| formula | symmetry | theory | remark | result |
|---|---|---|---|---|
| Ca$_5$Si$_2$Sn$_3$O$_{14}$ | No. 156 | ML-r²SCAN | without LO-TO splitting | maximum zone-center phonon frequency (no LO-TO splitting) 997 cm⁻¹ |
| C$_6$Li$_{12}$MnO$_{14}$P$_2$ | No. 2 | ML-r2SCAN+U+rVV10 | without LO-TO splitting | maximum zone-center phonon frequency (no LO-TO splitting) 1752 cm⁻¹ |
| amorphous 81.7MgO–18.3Al$_2$O$_3$ (mol%) | - | ML-HSE | a learned potential made the glass | estimated electronic band gap taking tail states into account 4.51 eV |
| orthorhombic NdRhO$_3$(100)/orthorhombic GeS(001) interface | - | ML-r2SCAN+rVV10 with HSE06 band edges | 4f levels left out | valence band lineup (film measured from the substrate) -0.73 eV |
| a-SiO$_2$ with a crystalline RhNb overlayer | - | ML-r²SCAN | a learned potential made the glass; this method failed a lab check | WF_eff 4.20 eV |
| amorphous 49.3Ta$_2$O$_5$–23.9GeO$_2$–13.4WO$_3$–13.4ZrO$_2$ (mol%) | - | ML-r2SCAN with HSE06's shift | a learned potential made the glass; this method failed a lab check | estimated optical gap E$_{opt}$ from Tauc extrapolation 4.50 eV |
| Pbcn CaNb2O6(010) on F-43m GaSb(110) | - | ML-r2SCAN+rVV10 | this method failed a lab check | ideal work of separation 0.47 J/m^2 |
| a-P$_{0.9}$La$_{0.1}$O$_{2.4}$ in contact with GaN | - | ML-r2SCAN with hybrid band edges | a learned potential made the glass; this method failed a lab check | conduction band lineup (insulator measured from the semiconductor) 4.88 eV |
| Bi(0001) on β-NaFeO2-structured MgSiN$_2$(100) | - | ML-r2SCAN+rVV10 with HSE06 band edges | - | n-type SBH 3.26 eV |
| trigonal SrMg$_2$Bi$_2$(0001)/orthorhombic Sb$_2$S$_3$(100) interface | - | ML-r2SCAN+rVV10 with HSE06 band edges | - | valence band lineup (film measured from the substrate) 1.87 eV |
| a-As$_{17}$Ge$_{13}$Se$_{70}$ | - | an ML model of a learned potential | - | ρ 4.06 g/cm^3 |
| InNbS$_4$ | No. 191 | ML-r2SCAN+rVV10 | - | estimated E$_g$ 0.00 eV |